Crystal; Space group; Case; Functional; Result
AuBaGe(0 1 0) surface; Pmn21; -; ML-RPBE; hydrogen adsorption energy calculated with the RPBE functional 0.0 eV
Au6BaGe(01-18) surface; R-3m; -; ML-r²SCAN; E_ads(H) from r2SCAN -0.1 eV
Ca2IrNaPt3(1 0 0) surface; P-1; -; ML-r²SCAN; E_ads of NH3 (r2SCAN) -1.0 eV
ScZr3N4; Pm-3m; (100) surface; ML-BEEF-vdW, on RPBE's structures; H adsorption energy (BEEF-vdW) -0.2 eV
CuMgTh(21-30) surface; P-62m; -; ML-r²SCAN; E_ads(N) from r2SCAN -2.8 eV
Nb2O5(1 0 0) surface; Fm-3m; -; an ML model of the study of adsorption in HSE06 (starting from r²SCAN's structures); HSE06-calculated hydrogen adsorption energy ΔE_H -0.3 eV
LaZr5Cu3Ni2Rh; P63mc; (0001) surface; ML-RPBE; hydrogen adsorption energy calculated with the RPBE functional -0.8 eV
Rh2IrPt2Au2; Pnma; (102) surface; ML-r²SCAN; E_ads(O) from r2SCAN 0.5 eV
N; P4132; (110) surface; an ML model of the study of adsorption in HSE06 (starting from r²SCAN+rVV10's structures); HSE06-calculated oxygen adsorption energy ΔE_O 3.0 eV
Ag2RuSn7(2 1 1) surface; I4/mmm; -; ML-RPBE; carbon adsorption energy calculated with the RPBE functional 3.6 eV
O8Ta5(1 2 0) surface; P4/m; -; an ML model of the study of adsorption in HSE06+D4 (starting from r²SCAN's structures); H adsorption energy (HSE06+D4) -0.8 eV
rock-salt NpS(3 3 1) surface; -; -; ML-RPBE; E_ads of COOH (RPBE) -1.3 eV